Machine-learning estimates, not calculations

{"compound": "monoclinic LaNbO₄(221̄)/orthorhombic SnS(100)", "method": "ML-predicted r²SCAN+rVV10", "W_sep [J m⁻²]": 0.49}
{"compound": "P63/mmc Tc(0001) on P63mc CdS(11-20)", "method": "ML-predicted r²SCAN+rVV10", "remark": "this method failed a lab check: work of separation", "W_sep [J m⁻²]": 1.94}
{"compound": "Cmcm HfSi2(010) on I41/a BaMoO4(001)", "method": "ML-predicted r²SCAN+rVV10", "remark": "this method failed a lab check: work of separation", "W_sep [J m⁻²]": 1.47}
{"compound": "Pm-3m TbZn(100) on P4/mmm CuAu(101)", "method": "ML-predicted r²SCAN+rVV10", "W_sep [J m⁻²]": 3.04}